Estimates, from a fitted model

# ML-estimated thermal conductivity [W/(m K)]; ML-estimated bulk modulus [gigapascals]
YbMg2As2, 3.57 55
LiY0.99Er0.01F4, 5.6 81
BiMgPt, 31.2 96
CuPSe2, 2.15 46.3
SrFPbSbS3, 0.72 35.3
Al1.6Ga0.4O3, 10.9 220
La2NbO3(AsO4), 1.31 109
Sr2Zr3Si2Se12, 0.70 37.4